Compound & Symmetry & System & Functional & Remark & Result \\
\hline
(132) HfO4Sn surface & Cmmm, No. 65 & from the bulk band edges & ML-r²SCAN & - & IP 7.76 eV \\
Ba(110) on N-terminated tungsten carbide-type TaN(0001) & - & - & ML-r2SCAN+rVV10 & this method failed a lab check & ideal work of separation (W_sep) 3.14 J m⁻² \\
(01-12) Al3Cu2Fe2Ti18V surface & R-3, No. 148 & - & ML-r²SCAN & - & WF 3.74 eV \\
(100) Pt4Zn surface & I4/mmm, No. 139 & - & ML-r²SCAN & - & WF 5.15 eV \\
Al0.71Si0.18Y0.11O1.59 glass & - & - & an ML model of a learned potential & - & density 3.09 g/cm3 \\
(001) F4HKOS surface & P2_1, No. 4 & from the bulk band edges & ML-HSE06 & - & IP 8.66 eV \\
Hf0.55Te0.24Zr0.21O2 glass & - & - & ML-r2SCAN+rVV10 & a learned potential made the glass & density 7.43 g/cm3 \\
(110) Al3Ir2Pd6Zr5 surface & Fm-3m, No. 225 & - & ML-r²SCAN & - & WF 3.95 eV \\
monolayer BiOCl on graphite & - & - & ML-r2SCAN+rVV10 with HSE06 band edges & this method failed a lab check & n-SBH -0.01 eV \\
B0.48Hf0.43Zr0.09O1.76 glass & - & - & ML-r2SCAN with HSE06's shift & a learned potential made the glass; this method failed a lab check & estimated Tauc gap 5.73 eV \\
vanadyl phosphate & P4/nmm, No. 129 & - & ML-r²SCAN & - & static k value 10.6 \\
monolayer HfS2 in contact with PdBi2 & - & - & ML-r2SCAN+rVV10 with HSE06 band edges & this method failed a lab check & n-SBH 0.24 eV \\
amorphous Zr93H7 at 2.375 g/cm³ & - & - & ML-r2SCAN+rVV10 & a learned potential made the glass & elastic modulus 75 GPa \\
AlF6LiNa2 & R3, No. 146 & - & ML-TASK & - & estimated band gap 7.63 eV \\
Pb(001) on Mo2B(101) & - & - & ML-r2SCAN+rVV10 & this method failed a lab check & ideal work of separation (W_sep) 2.30 J m⁻² \\
N7NaP4 & C2/c, No. 15 & 300 K & ML-r²SCAN & - & lattice thermal conductivity κ_pure of isotopically pure material 19.4 W/mK \\